Estimates, from a fitted model

For each compound: ML-estimated fusion temperature [K]; ML-estimated thermal conductivity [W/(m K)]
K3Cu12H12I, 749 1.56
Rb2RuI6, 702 0.54
PdPbCl4, 688 0.92
I0.85LiTi0.15, 864 0.77
Ca2LaInS5, 1546 1.16
La3Mn33Pt6Pb5, 1502 5.3
SbF5, 374 2.57
Nb8C7, 3331 41.4
BaSe4O13, 657 1.54
Cr2Zn17, 884 28.3
Sr3WS6, 1551 1.03
AlS, 1374 11.6
NdSc, 1339 11.5
HgINi, 770 11.4
AsF3, 299 1.29
SnTe2, 842 1.66